Surrogate-model predictions

Pm-3m SmRh(110) on I-42d CuInTe2(110) was studied in surrogate r²SCAN+rVV10 (remark: this method failed a lab check: work of separation), where its separation work equals 1.7 J/m².